Rough figures, taken from calculations and perturbed at random

| crystal | space group | case | functional | remark | result |
|---|---|---|---|---|---|
| HfZrO4 | Pc | F on O's site next to interstitial O, an ordered alloy | approximate HSE | F_O–O_i(-1) has rearranged away from the named sites | Eb (energy released on pairing) for F_O (q = +1) + O_i (q = -2) ⇌ (F_O-O_i) (q = -1) 1.28 eV |
| diamond cubic silicon | - | Bi–vacancy pair (E center) | approximate HSE | - | Eb (energy released on pairing) for neutral defects 2.58 eV |
| zircon (ZrSiO4) | - | La substituting for Zr paired with the H interstitial | approximate HSE | - | Eb (energy released on pairing) for La_Zr (q = -1) + H_i (q = -1) ⇌ (La_Zr-H_i) (q = -2) -0.16 eV |
| zinc-blende ZnS | F-43m | vacancy of S next to a vacancy of Zn | approximate HSE | - | Eb (energy released on pairing) for V_S (q = 0) + V_Zn (q = -2) ⇌ (V_S-V_Zn) (q = -2) 1.05 eV |